Machine-learning estimates, not calculations

1. rhombohedral gallium oxide (10-11) on top of copper gallium oxide (11-20): ML-estimated r²SCAN+rVV10 work of separation 1.8 J/m²
2. V3Sn(100) on top of manganese(II) fluoride (100): ML-estimated r²SCAN+rVV10 (remark: this method failed a lab check: work of separation) work of separation 1.9 J/m²
3. cerium(001) in contact with VSi-ended trivanadium silicide (001): ML-estimated r²SCAN+rVV10 (remark: this method has passed no lab check, and failed one on pairs that react) work of separation 3.1 J/m²
4. Nb(110) on YTaO4(−111) (M′-fergusonite structure): ML-estimated r²SCAN+rVV10 (remark: this method failed a lab check: a work of adhesion's change between two substrates) work of separation 1.8 J/m²
5. osmium diantimonide (010) on top of ScNiBi(110): ML-estimated r²SCAN+rVV10 work of separation 1.8 J/m²
6. antimony(0001) on top of rubidium azide (100): ML-estimated r²SCAN+rVV10 (remark: this method failed a lab check: work of separation) work of separation 0.2 J/m²
7. platinum digermanide (010) on top of cobalt aluminate (100): ML-estimated r²SCAN+rVV10 (remark: this method failed a lab check: work of separation) work of separation 1.7 J/m²
8. HfMo2(111) on top of dititanium nitride (210): ML-estimated r²SCAN+rVV10 work of separation 4.6 J/m²